ML-r2SCAN with HSE06 band edges predicts that In on Ga's site in AgGa3As2Se2 in P-4m2 (in the growth that favours it most) (remark: further charges may be stable) has a formation energy ΔEf with the Fermi level at the center of the bandgap of 0.12 eV.
ML-r²SCAN gives one phosphorus and one selenium atom with their lattice sites swapped in copper selenophosphate in Pmn21, No. 31 (charge: 0) a formation energy of a pair of neighbouring anti-site defects of 1.93 eV.
ML-r2SCAN+U predicts that RbV(N2O4)2·2H2O in C2/m, No. 12 (remark: without LO-TO splitting) has a highest optical phonon frequency at Γ of 3409 1/cm.
ML-r2SCAN+rVV10 gives monolayer GaS on a NbC(100) electrode an unrelaxed work of adhesion of 0.63 J/m^2.